Surrogate-model predictions

| Compound | Theory | Remark | Work of separation [J/m^2] |
|---|---|---|---|
| trigonal SnS2(0001) covered by hexagonal Ti2AlC(0001) | estimated r2SCAN+rVV10 | this method failed a lab check: work of separation | 3.9 |
| Pnma NiGe(101) on C2/m CuAl(10-1) | estimated r2SCAN+rVV10 | - | 2.9 |
| CdSb-type ZnAs(001) covered by kagome CoSn(0001) | estimated r2SCAN+rVV10 | this method failed a lab check: work of separation | 2.3 |
| hexagonal Zr(10-10) covered by hexagonal YB2(10-11) | estimated r2SCAN+rVV10 | - | 3.2 |
| rhombohedral NaYS2(10-11) covered by trigonal SiO2(10-11) | estimated r2SCAN+rVV10 | - | 1.3 |
| rhombohedral Ba2BiSbO6(11-20) covered by MAX-phase Zr2InN(0001) | estimated r2SCAN+rVV10 | this method failed a lab check: work of separation | 3.8 |
| cubic Rb2Se(110) covered by rock-salt NaI(110) | estimated r2SCAN+rVV10 | - | 0.4 |
| orthorhombic Ag2O3(010) covered by pyrochlore Ca2Ta2O7(100) | estimated r2SCAN+rVV10 | - | 1.4 |
| hexagonal BaAg5(0001) covered by CaCu5-type YCo5(0001) | estimated r2SCAN+rVV10 | - | 2.7 |
| rhombohedral NaHoS2(0001) covered by cubic Ca(111) | estimated r2SCAN+rVV10 | this method failed a lab check: work of separation | 1.1 |
| P63/mmc Al5C3N(0001) on Fd-3m MgAl2O4(111) | estimated r2SCAN+rVV10 | - | 2 |
| Au(111)–HfSi(210) interface | estimated r2SCAN+rVV10 | this method has passed no lab check, and failed one on pairs that react | 2.6 |
| Pm-3m CoAl(100) on P63/mmc Co(10-11) | estimated r2SCAN+rVV10 | - | 4.7 |
| rock-salt KI(100) covered by AlB2-type YbSi2(11-20) | estimated r2SCAN+rVV10 | this method failed a lab check: work of separation | 0.4 |
| F-43m YNiSb(110) on I-42d AgAlTe2(110) | estimated r2SCAN+rVV10 | - | 1.6 |
| half-Heusler YNiSb(110) covered by C40 TaGe2(0001) | estimated r2SCAN+rVV10 | this method failed a lab check: work of separation | 2.4 |
| rock-salt InTe(100) covered by cubic YZn(111) | estimated r2SCAN+rVV10 | - | 2.2 |
| α-Mg3Sb2(10-11) covered by rhombohedral PtTe(0001) | estimated r2SCAN+rVV10 | this method failed a lab check: work of separation | 0.5 |
| I41/amd MoB(001) on P63/mmc Ru(0001) | estimated r2SCAN+rVV10 | - | 5.1 |
| cubic Ti2C(110) covered by hexagonal MoC(10-10) | estimated r2SCAN+rVV10 | - | 4.4 |
| hexagonal MoC(11-20) covered by bcc Cr(100) | estimated r2SCAN+rVV10 | - | 4.2 |
| Cmcm SrSn(001) on P-6m2 NbN(10-10) | estimated r2SCAN+rVV10 | - | 1.2 |
| hexagonal Nb5N6(0001) covered by MAX-phase Ti2AlN(0001) | estimated r2SCAN+rVV10 | - | 2.3 |
| Pt(111)–Sr-terminated SrVO3(001) interface | estimated r2SCAN+rVV10 | this method has passed no lab check, and failed one on pairs that react | 1.6 |